ML estimates:

O vacancy (V_O) diffusion in indium aluminum oxide InAlO₃ (space group Pnma, orthorhombic) (ion charge: -2, path: the easiest) was studied in ML-HSE06 on a learned potential's paths, where its migration energy equals 0.97 eV. Within ML-HSE06 on a learned potential's paths, C vacancy (V_C) diffusion in C₂₈H₃₄ (space group P1̄, triclinic) (path: the easiest) is found to have a migration energy of 1.05 eV. Within ML-r²SCAN on a learned potential's paths, O interstitial migration in C₅Hf₆O (space group Fm3̄m, cubic) (path: the easiest) is found to have a migration energy of 1.33 eV. Ba migration by the interstitial mechanism in Ba6HfO8 (space group P3m1) (charge: 2, path: the easiest) was studied in ML-HSE06 on a learned potential's paths, where its migration energy equals 0.86 eV. Al migration by the vacancy mechanism in GaAl7N8 (space group Cm) (charge: 3, path: the easiest) was studied in ML-r²SCAN on a learned potential's paths, where its migration energy equals 2.13 eV. Be vacancy (V_Be) diffusion in zinc beryllium telluride ZnBeTe₂ (space group P4̄m2, tetragonal) (ion charge: 2, path: the easiest) was studied in ML-HSE06 on a learned potential's paths, where its migration energy equals 1.49 eV. O vacancy (V_O) diffusion in Mn₄O₁₂S₃Te (space group R3̄, rhombohedral) (ion charge: -2, path: the easiest) was studied in ML-HSE06 on a learned potential's paths, where its migration energy equals 0.69 eV. Y interstitial migration in BaO₆RbWY (space group P4₂/mmc, tetragonal) (ion charge: 2, path: the easiest) was studied in ML-r²SCAN on a learned potential's paths, where its migration energy equals 1.09 eV. Within ML-r²SCAN on a learned potential's paths, Cu migration by the vacancy mechanism in Cu2Ni2Mo3O12 (space group C2/c) (charge: 3, path: the easiest) is found to have a migration energy of 0.96 eV. Se interstitial migration in barium copper mercury selenide Ba₂CuHgSe₄ (space group P4/mmm, tetragonal) (ion charge: -2, path: the easiest) was studied in ML-HSE06 on a learned potential's paths, where its migration energy equals 0.44 eV. Na vacancy (V_Na) diffusion in sodium mercury fluoride NaHgF₃ (space group Pm3̄m, cubic) (ion charge: 1, path: the easiest) was studied in ML-HSE06 on a learned potential's paths, where its migration energy equals 0.45 eV. Pd interstitial migration in PdS₃Si (space group Pmma, orthorhombic) (ion charge: 2, path: the easiest) was studied in ML-HSE06 on a learned potential's paths, where its migration energy equals 0.71 eV. Eu interstitial migration in europium tantalum oxide EuTa₇O₁₉ (space group P6̄c2, hexagonal) (ion charge: 2, path: the easiest) was studied in ML-r²SCAN on a learned potential's paths, where its migration energy equals 2.32 eV. Within ML-r²SCAN+rVV10 on a learned potential's paths, Zn vacancy (V_Zn) diffusion in zinc scandium telluride ZnSc₂Te₄ (space group I4̄, tetragonal) (ion charge: 2, path: the easiest) is found to have a migration energy of 0.87 eV. Within ML-HSE06 on a learned potential's paths, O vacancy (V_O) diffusion in gadolinium dysprosium oxide Gd₄Dy₁₂O₂₃ (space group P1, triclinic) (ion charge: 3, path: the easiest) is found to have a migration energy of 1.37 eV. Within ML-HSE06 on a learned potential's paths, Ba vacancy (V_Ba) diffusion in Ba₂P₄SiTi (space group Cmc2₁, orthorhombic) (ion charge: 3, path: the easiest) is found to have a migration energy of 1.02 eV. Within ML-HSE06 on a learned potential's paths, Sr vacancy (V_Sr) diffusion in Ge₇O₁₆Sr₂ (space group P4̄b2, tetragonal) (ion charge: 2, path: the easiest) is found to have a migration energy of 1.47 eV. Li interstitial migration in As₂CoLi₇P₈Si (space group Cm, monoclinic) (ion charge: 3, path: the easiest) was studied in ML-HSE06 on a learned potential's paths, where its migration energy equals 0.37 eV. Within ML-HSE06 on a learned potential's paths, Ba migration by the vacancy mechanism in BaBiO(LuO3) (space group Pnma) (charge: 2, path: the easiest) is found to have a migration energy of 2.32 eV. Gd migration by the interstitial mechanism in Gd2WO6 (space group P212121) (charge: 3, path: the easiest) was studied in ML-r²SCAN on a learned potential's paths, where its migration energy equals 0.58 eV. S migration by the vacancy mechanism in Bi2S3 (space group C2/m) (charge: -2, path: the easiest) was studied in ML-r²SCAN+rVV10 on a learned potential's paths, where its migration energy equals 0.92 eV. Within ML-r²SCAN on a learned potential's paths, Ge interstitial migration in cobalt nickel germanide CoNi₃Ge₈ (space group Pm3̄m, cubic) (path: the easiest) is found to have a migration energy of 0.42 eV. Within ML-r²SCAN on a learned potential's paths, Mn vacancy (V_Mn) diffusion in Mn-Ga compound MnGa (space group P4/mmm, tetragonal) (path: the easiest) is found to have a migration energy of 1.23 eV. O migration by the vacancy mechanism in LaAlO3 (space group Pnma) (charge: -2, path: the easiest) was studied in ML-HSE06 on a learned potential's paths, where its migration energy equals 0.45 eV.